Crystal & Space group & System & Method & Remark & Result \\
\hline
cubic PdNiF$_6$ & F23, #196 & calculated at 300 K & ML-r2SCAN+U & - & phonon thermal conductivity of the isotopically pure crystal 7.5 W/m-K \\
(SiO$_2$)$_{0.62}$(TiO$_2$)$_{0.22}$(GeO$_2$)$_{0.16}$ glass & - & - & ML-r2SCAN+rVV10 & a learned potential made the glass & density ρ 2.66 g cm⁻³ \\
(HfO$_2$)$_{0.864}$(Ga$_2$O$_3$)$_{0.136}$ glass & - & - & ML-r2SCAN & a learned potential made the glass & static relative permittivity ε$_r$ 17.3 \\
cubic Nb$_4$Zr$_4$Ba$_4$Rb$_3$CsO$_{24}$ & P$\bar{4}$3m, #215 & - & ML-r2SCAN & without LO-TO splitting & ω$_{max}$(Γ) 829 cm-1 \\
(100) orthorhombic ScInPbS$_4$ surface & Pnma, #62 & - & ML-r2SCAN & - & ionization energy 5.64 eV \\
BiSc$_{0.5}$Al$_{0.5}$O$_{3}$/Ba$_{0.5}$Ca$_{0.5}$Hf$_{0.25}$Ti$_{0.75}$O$_{3}$ heterojunction on a (001) KTaO$_{3}$ substrate & - & - & an ML model of a dielectric-dependent hybrid + SOC & this method failed a lab check & valence band discontinuity ΔE$_v$ (positive if higher in BiAl$_{0.5}$Sc$_{0.5}$O$_3$) 0.76 eV \\
(10$\bar{1}$) monoclinic Sn$_3$Pt$_2$MgBa$_2$ surface & Cm, #8 & - & an ML model of the study of adsorption in HSE06 (starting from r2SCAN's structures) & - & H adsorption energy (HSE06) -0.19 eV \\
rhombohedral TeP$_4$ & R$\bar{3}$m, #166 & - & ML-HSE06+D3 & - & heat of formation 0.19 eV per atom \\